Estimates, from a fitted model

# ML-estimated linear thermal expansivity [10⁻⁶ K⁻¹]; ML-estimated volume per atom [Å³]; ML-estimated thermal conductivity [W/m·K]; ML-estimated Young modulus [gigapascals]
NdLu3Zn13Ni6 | 14.6 15.8 27.5 124
MnCo0.9Fe1.1O4 (Fd-3m, cubic) | 9.5 10.5 5.6 155
RbHo(WO4)2 | 10.2 13.5 2.58 101
Mo0.7V0.3 | 6.3 15.0 121 266
Fe2MoO6 | 8.7 11.0 6.2 180
Mo0.98W0.02 | 5.2 15.5 152 331
Co0.01Ir0.99 | 6.6 14.1 137 528
Mg3In2Ge3O12 | 6.9 11.2 4.98 177
LiCd2HSe3O12 | 15.4 13.1 1.61 55
Ca0.7Sr0.3Cr2O4 | 9.7 10.7 3.88 237
Bi0.05Al0.95BO3 | 6.2 8.3 13.5 310
Ca6Ti2PdSe2O18 | 12.1 12.3 1.65 136
Sc4Sn3S12 | 10.6 22 1.91 65
Fe1.9Ti1.1O4 | 8.3 11.1 3.22 133
Pr4Hf3TiPb4O22 | 7.7 13.6 1.84 160
KY(MoO4)2 | 14.3 14.6 3.06 67